Properties predicted by machine learning for known or invented materials

Calculations on a neutral iridium monovacancy in IrPd3Pt4 in I4/mmm, tetragonal (Ir-rich growth conditions) with ML-DFT (r2SCAN) yield a defect formation energy of 0.41 eV. Calculations on a neutral lanthanum monovacancy in NaLaBi2 in P4/nmm, tetragonal (La-rich growth conditions) with ML-r2SCAN+rVV10 yield a defect formation energy of 4.86 eV. With ML-DFT (r2SCAN), we obtain for a neutral sulfur monovacancy in ScSr3C2S2 in P3m1, trigonal (S-rich growth conditions) a defect formation energy of 5.05 eV. Calculations on a neutral cobalt monovacancy in Co2CuTe2Rh2Au in I4/mmm, tetragonal (Co-rich growth conditions) with ML-DFT (r2SCAN) yield a defect formation energy of 0.16 eV. With ML-DFT (r2SCAN), we obtain for a neutral iron monovacancy in La2Hf2Ga4Fe4Ag2Rh5 in Pm, monoclinic (Fe-rich growth conditions) a defect formation energy of 0.65 eV. Calculations on a neutral oxygen monovacancy in Ra3Te2O9 in P63/mmc, hexagonal (O-rich growth conditions) with ML-DFT (r2SCAN) yield a defect formation energy of 2.39 eV. With ML-DFT (r2SCAN), we obtain for a neutral Ni vacancy in ScNi6Ge4 in P-6m2 (Ni-rich) a defect formation energy of 0.75 eV. Calculations on a neutral boron monovacancy in VB2O4 in Cc, monoclinic (B-rich growth conditions) with ML-r2SCAN+U yield a defect formation energy of 1.82 eV. Calculations on a neutral oxygen monovacancy in Ti(IO3)4 in P-1, triclinic (O-rich growth conditions) with ML-r2SCAN+U yield a defect formation energy of 1.41 eV. Calculations on a neutral erbium monovacancy in Er2RhTi3 in C2221, orthorhombic (Er-rich growth conditions) with ML-r2SCAN+rVV10 yield a defect formation energy of 2.92 eV. With ML-r2SCAN+rVV10, we obtain for a neutral cesium monovacancy in Cs3KS in Pm-3m, cubic (Cs-rich growth conditions) a defect formation energy of 0.85 eV. Calculations on a neutral oxygen monovacancy in ZnB2O4 in Fd-3m, cubic (O-rich growth conditions) with ML-DFT-PBEsol yield a defect formation energy of 5.96 eV. With ML-DFT (r2SCAN), we obtain for a neutral Cu vacancy in Cu3TaTe4 in P-43m (Cu-rich) a defect formation energy of 0.89 eV. Calculations on a neutral gallium monovacancy in SrCaGa4O8 in Imm2, orthorhombic (Ga-rich growth conditions) with ML-DFT (r2SCAN) yield a defect formation energy of 8.61 eV. Calculations on a neutral oxygen monovacancy in Ba2NiTeO6 in Fm-3m, cubic (O-rich growth conditions) with ML-r2SCAN+U yield a defect formation energy of 3.37 eV. With ML-r2SCANh, we obtain for a neutral tellurium monovacancy in Ba6Ra2Ta3VCu4Te20 in P-1, triclinic (Te-rich growth conditions) a defect formation energy of 1.91 eV. With ML-DFT (r2SCAN), we obtain for a neutral sulfur monovacancy in LiAgPa2S6 in R3, rhombohedral (S-rich growth conditions) a defect formation energy of 2.59 eV. Calculations on a neutral oxygen monovacancy in Ag5Ca2O6 in P-31m, trigonal (O-rich growth conditions) with ML-DFT (r2SCAN) yield a defect formation energy of 0.75 eV. With ML-DFT (r2SCAN), we obtain for a neutral cesium monovacancy in CsAl3P6O20 in Aea2, orthorhombic (Cs-rich growth conditions) a defect formation energy of 6.53 eV. Calculations on a neutral selenium monovacancy in Hg2GeSe4 in I-4, tetragonal (Se-rich growth conditions) with ML-r2SCAN+rVV10 yield a defect formation energy of 1.54 eV. Calculations on a neutral phosphorus monovacancy in Mg2GeSiP4 in I-4, tetragonal (P-rich growth conditions) with ML-DFT (r2SCAN) yield a defect formation energy of 2.87 eV. Calculations on a neutral strontium monovacancy in SrSi4O9 in P-6c2, hexagonal (Sr-rich growth conditions) with ML-DFT (r2SCAN) yield a defect formation energy of 11.31 eV. With ML-DFT (r2SCAN), we obtain for a neutral arsenic monovacancy in Ba4HfAs4 in P42/nmc, tetragonal (As-rich growth conditions) a defect formation energy of 3.66 eV. With ML-r2SCAN+rVV10, we obtain for a neutral tellurium monovacancy in rhombohedral SnTe (Te-rich growth conditions) a defect formation energy of 2.27 eV. Calculations on a neutral iridium monovacancy in Nb3Ir in Pm-3n, cubic (Ir-rich growth conditions) with ML-DFT (r2SCAN) yield a defect formation energy of 5.41 eV. Calculations on a neutral oxygen monovacancy in ScVO4 in Cmcm, orthorhombic (O-rich growth conditions) with ML-r2SCAN+U yield a defect formation energy of 5.09 eV. Calculations on a neutral manganese monovacancy in La3MnRu5 in Imma, orthorhombic (Mn-rich growth conditions) with ML-DFT (r2SCAN) yield a defect formation energy of 1.45 eV. With ML-r2SCAN+U, we obtain for a neutral O vacancy in PbCrSeO6 in C2 (O-rich) a defect formation energy of 1.45 eV. With ML-hybrid DFT (HSE06), we obtain for a neutral oxygen monovacancy in CsKTa2W2O12 in P312, trigonal (O-rich growth conditions) a defect formation energy of 5.02 eV. Calculations on a neutral Al vacancy in Al3C in P21/c (Al-rich) with ML-DFT (r2SCAN) yield a defect formation energy of 0.99 eV. Calculations on a neutral Bi vacancy in Bi2Al4O9 in Pbam (Bi-rich) with ML-DFT (r2SCAN) yield a defect formation energy of 7.15 eV. With ML-DFT (r2SCAN), we obtain for a neutral sulfur monovacancy in Cd4Si3Ag8SnS16 in C2/m, monoclinic (S-rich growth conditions) a defect formation energy of 1.52 eV.